Estimated by a model fitted to DFT

Crystal, Method, Remark, Work of separation [J/m²]
Cu (110) (Fm-3m) deposited on TbAsO4 (100) (I41/amd), ML-r²SCAN+rVV10, this method failed a lab check: work of separation, 0.97
CoAl (110) in contact with YTaO4 (010) (M′-fergusonite type), ML-r²SCAN+rVV10, this method failed a lab check: a work of adhesion's change between two substrates, 0.83